Values estimated by a neural network for materials that may not exist:

When LaGaO3 (space group Pcca) is calculated with ML-DFT (r2SCAN), the lattice vibrational free energy at 600 K is -68 meV per atom. When CdFe2OS2 (space group Pmmn) is calculated with ML-DFT (r2SCAN), the lattice vibrational free energy at 600 K is -128 meV per atom. We ran ML-DFT (r2SCAN) on Cu1 Fe1 Pr2 S4 (space group Fmm2) and found that its lattice vibrational free energy at 600 K is -150 meV per atom. When Sr6SeO5 (space group C2/m) is calculated with ML-r²SCAN+rVV10, the lattice vibrational free energy at 600 K is -127 meV per atom. We ran ML-DFT (r2SCAN) on W4PtC3 (space group P-6m2) and found that its lattice vibrational free energy at 600 K is -63 meV per atom. We ran ML-r²SCAN+U on Mn3N2Cl5 (space group Immm) and found that its lattice vibrational free energy at 600 K is -116 meV per atom. When Ac4 Be3 O9 (space group P2_1) is calculated with ML-DFT (r2SCAN), the lattice vibrational free energy at 600 K is -58 meV per atom. When Co1 F6 Li4 (space group Cmcm) is calculated with ML-r²SCAN+U, the lattice vibrational free energy at 600 K is -57 meV per atom. When Ag2 Cl8 Cs1 Tc1 (space group P-1) is calculated with ML-r²SCAN+rVV10, the lattice vibrational free energy at 600 K is -197 meV per atom. When Cu1 O6 Os1 Sr2 (space group I4/m) is calculated with ML-DFT (r2SCAN), the lattice vibrational free energy at 600 K is -87 meV per atom. When F6 Ir1 Y1 (space group C2/m) is calculated with ML-r²SCAN+rVV10, the lattice vibrational free energy at 600 K is -98 meV per atom. We ran ML-r²SCAN+rVV10 on B1 K1 Se4 Si1 (space group P2_1) and found that its lattice vibrational free energy at 600 K is -143 meV per atom. We ran ML-r²SCAN+rVV10 on Br1 Cl1 Sn1 (space group Pnma) and found that its lattice vibrational free energy at 600 K is -235 meV per atom. We ran ML-DFT (r2SCAN) on Au1 Ca2 Co3 S8 (space group R-3m) and found that its lattice vibrational free energy at 600 K is -104 meV per atom. When F4 Mn1 Pd1 (space group Cm) is calculated with ML-DFT (r2SCAN), the lattice vibrational free energy at 600 K is -106 meV per atom. We ran ML-r²SCAN+U on Cr2 Fe2 Ir2 Mn1 O14 (space group P-3m1) and found that its lattice vibrational free energy at 600 K is -33 meV per atom. When Cr3 O12 Y2 (space group Fddd) is calculated with ML-DFT (r2SCAN), the lattice vibrational free energy at 600 K is -42 meV per atom. When Pr1 S6 Y3 (space group P2_1/m) is calculated with ML-DFT (r2SCAN), the lattice vibrational free energy at 600 K is -134 meV per atom. We ran ML-DFT (r2SCAN) on Ac8 Ba5 O21 Zn4 (space group I4/m) and found that its lattice vibrational free energy at 600 K is -122 meV per atom. We ran ML-r²SCAN+rVV10 on LaSBr (space group Pnma) and found that its lattice vibrational free energy at 600 K is -183 meV per atom. We ran ML-DFT (r2SCAN) on Cu1 K1 Pd1 S5 (space group P2_1/m) and found that its lattice vibrational free energy at 600 K is -138 meV per atom. We ran ML-DFT (r2SCAN) on Ca1 O6 Te1 V1 (space group P-31c) and found that its lattice vibrational free energy at 600 K is -34 meV per atom. We ran ML-DFT (r2SCAN) on Y2AuZn5 (space group Cmcm) and found that its lattice vibrational free energy at 600 K is -199 meV per atom. We ran ML-r²SCAN+rVV10 on Cd4CaTe5 (space group R-3m) and found that its lattice vibrational free energy at 600 K is -254 meV per atom. We ran ML-DFT (r2SCAN) on Ca3Mg2In2 (space group Immm) and found that its lattice vibrational free energy at 600 K is -192 meV per atom. We ran ML-DFT (r2SCAN) on Ca2 O6 Ru1 V1 (space group P2_1/c) and found that its lattice vibrational free energy at 600 K is -42 meV per atom. We ran ML-DFT (r2SCAN) on Lu2SeSF2 (space group P4mm) and found that its lattice vibrational free energy at 600 K is -132 meV per atom. When Co2 O4 Ti1 (space group Pnma) is calculated with ML-r²SCAN+U, the lattice vibrational free energy at 600 K is -48 meV per atom. We ran ML-DFT (r2SCAN) on Ga1 O9 P3 (space group P2_1/c) and found that its lattice vibrational free energy at 600 K is 13 meV per atom. We ran ML-DFT (r2SCAN) on Li2 Mg1 Si1 Te4 (space group I-4) and found that its lattice vibrational free energy at 600 K is -169 meV per atom. When I1 O6 Pd2 Rh1 (space group Pna2_1) is calculated with ML-DFT (r2SCAN), the lattice vibrational free energy at 600 K is -48 meV per atom. We ran ML-r²SCAN+rVV10 on Na1 S2 Sm1 (space group R-3m) and found that its lattice vibrational free energy at 600 K is -148 meV per atom.